LiBrF4 [P4/nmm] by ML-r2SCAN → electron effective mass m* 1.5 mₑ
Cl1 Cu1 Hg1 S1 [#51], (001) face by ML-r2SCAN+rVV10 → surface formation energy 0.3 J/m2
Ba2 In1 Rh2 [#71] by ML-r2SCAN → shear modulus G 18 GPa
Sc2 Sr3 Zn9 Zr1 [#182] by ML-r2SCAN → K0 54 GPa